A fitted model's guesses for real and hypothetical materials (not calculations).

We ran ML-r²SCAN on La6Ge2C(101) (P2_1/c, no. 14) and found that its electron work function is 2.74 eV.
When Ca2Ti2SnO8 (C2/m, no. 12) is calculated with ML-r²SCAN, the formation energy from the elements is -3.03 eV/atom.
We ran ML-r²SCAN+rVV10 with HSE06 band edges on Nb(110) on MgWO4(−111) (wolframite structure) and found that its Schottky barrier to the conduction band is 0.71 eV.
We ran an ML model of a dielectric-dependent hybrid with spin–orbit coupling on the interface of AgTaO3 with Sr0.5Ba0.5ZrO3, pseudomorphic on GdScO3(001) (remark: this method failed a lab check) and found that its valence band offset ΔEv (positive if lower in the second layer) is 0.98 eV.
We ran ML-r²SCAN+rVV10 on Sr4SnAs4 (P4_2/nmc, no. 137) and found that its electron effective mass m* is 0.49 m0.
We ran ML-r²SCAN+rVV10 on C12H8CdN2O4S (P-42_1m, no. 113) and found that its formation energy from the elements is -0.25 eV/atom.
When Mn3Mo4Rh4W (Fmm2) is calculated with ML-r²SCAN, the bulk modulus is 219 GPa.
When Sr3Ga2O6(11-20) (R-3c, no. 167) is calculated with ML-r²SCAN, the E_vac − E_VBM is 3.94 eV.